Approximate values from a learned model for real and hypothetical materials (not first-principles results)

Calculations on non-crystalline (SiO2)0.536(HfO2)0.372(Al2O3)0.093 with ML-r²SCAN+rVV10 (remark: a learned potential made the glass) yield an energy of formation ΔEf of -3.22 eV atom⁻¹.

With ML-DFT-r2SCAN, we obtain for Y15V2Ga3SiNi7 in No. 123 an elastic shear modulus of 38.1 GPa.

Calculations on crystalline Mo3AlN4 on an a-HfO2 substrate with ML-DFT-r2SCAN (remark: a learned potential made the glass; this method failed a lab check) yield a metal gate effective work function of 3.79 eV.

Calculations on Sc3O2Te in No. 71 with ML-DFT-r2SCAN yield a bulk modulus B0 of 109 GPa.

With ML-r²SCAN+rVV10, we obtain for the (010) surface of Zn7BeMg3S4O7 in No. 8 an ionization potential of 5.92 eV.

Calculations on RhTe on AlN(10-10) with ML-r²SCAN with HSE06 band edges (remark: this method failed a lab check) yield a Schottky barrier to the conduction band of 3.13 eV.

With ML-DFT-r2SCAN, we obtain for the (210) surface of ReO3 in Pm-3m a surface energy per unit area of 0.96 J/m^2.

Calculations on GeSe monolayer/PdBi2 with ML-r²SCAN+rVV10 with HSE06 band edges (remark: this method failed a lab check) yield a Schottky barrier to the conduction band of 0.73 eV.

Calculations on LaBa3Se2O8 in No. 13 with ML-DFT-r2SCAN yield an electron effective mass of 4.0 m0.

Calculations on Zn3AgPd in No. 11 with ML-DFT-r2SCAN yield a formation enthalpy of -0.24 eV atom⁻¹.

Calculations on W-site vanadium in tungsten(IV) selenide (WSe2) in No. 194 with ML-r²SCAN+rVV10 with HSE06 band edges (remark: further charges may be stable) yield an ε(0/-1) − Ev of 0.20 eV.

Calculations on HfSe2 monolayer/ZrSiS with ML-r²SCAN+rVV10 yield a work of adhesion W_adh for rigid separation of 0.27 J/m^2.

With ML-DFT-r2SCAN, we obtain for Cu6Cd2Zn in No. 148 an elastic shear modulus of 31.7 GPa.

Calculations on Co3Au2 in P4/mmm with ML-r²SCAN, quasi-harmonic to first order yield a r2SCAN-calculated average linear thermal expansivity at T = 300 K of 15.2 ×10⁻⁶ K⁻¹.

Calculations on PdSi on AlN(0001) with ML-DFT-r2SCAN yield a specific interfacial energy of 1.74 J/m^2.

Calculations on the (10-14) surface of AlNa2KF6 in No. 146 with ML-DFT-r2SCAN yield a surface energy per unit area of 0.52 J/m^2.

With ML-DFT-r2SCAN, we obtain for non-crystalline (SiO2)0.611(Ta2O5)0.201(Al2O3)0.188 (remark: a learned potential made the glass) a per-atom formation energy of -2.96 eV atom⁻¹.

With ML-r²SCAN with HSE06 band edges, we obtain for Ti2Ga on AlGaSb2(001) (remark: this method failed a lab check) a Schottky barrier to the conduction band of 0.52 eV.

With ML-DFT-r2SCAN, we obtain for Ga12ScHO16 in No. 2 a bulk modulus B0 of 85 GPa.

With ML-r²SCAN+rVV10, we obtain for amorphous P44Al35Mo21 oxide (remark: a learned potential made the glass) an elastic modulus (E) of 60 GPa.

Calculations on amorphous As26Ge18Si12S44 with an ML model of a learned potential yield a density ρ of 3.03 g cm⁻³.

With ML-DFT-r2SCAN, we obtain for Au and Pd on each other's sites in Au3Pd2 in P-3m1 (charge: 0) a formation energy of a close antisite pair of 0.14 eV.

Calculations on Te-site Mn in CuYTe2 in No. 156 with ML-DFT-HSE06 (remark: further charges may be stable) yield an ε(+1/0) − Ev of 0.28 eV.

Calculations on BiGaRb4Sb4 in No. 14 with ML-r²SCAN+rVV10 yield an estimated bandgap energy of 0.79 eV.

With an ML model of the study of adsorption in HSE06+D4 (starting from r²SCAN's structures), we obtain for the (100) surface of La3SbS6 in No. 4 a ΔE_N* (HSE06+D4) of 1.34 eV.

With ML-HSE06 + SOC, we obtain for Al0.6875Ga0.3125As/In0.6875Al0.3125As on GaAs(001) (remark: this method failed a lab check) a VBM of Al0.6875Ga0.3125As relative to In0.6875Al0.3125As of -0.45 eV.

With ML-DFT-r2SCAN, we obtain for ZrTiC2 in R-3m an elastic shear modulus of 177 GPa.

Calculations on In0.1875Al0.8125As0.8125P0.1875/Al0.625Ga0.375As0.5625Sb0.4375, pseudomorphic on In0.41Al0.59As(110) with ML-HSE06 + SOC (remark: this method failed a lab check) yield a CBM of Al0.625Ga0.375As0.5625Sb0.4375 relative to In0.1875Al0.8125As0.8125P0.1875 of 0.20 eV.

Calculations on the (10-14) surface of LaFe12B6 in R-3m with ML-r²SCAN+rVV10 yield a surface energy per unit area of 2.68 J/m^2.

With ML-HSE06 + SOC, we obtain for AlP0.25Sb0.75/In0.6875Al0.3125As0.375Sb0.625 on ZnTe(001) (remark: this method failed a lab check) a VBM of AlP0.25Sb0.75 relative to In0.6875Al0.3125As0.375Sb0.625 of -0.37 eV.

Calculations on Cd3VCs3As2O12 in No. 19 with ML-DFT-r2SCAN yield an optical dielectric constant calculated with r2SCAN of 3.01.

With ML-DFT-r2SCAN, we obtain for La2YSi2 in P4/mbm an estimated bandgap energy of 0.00 eV.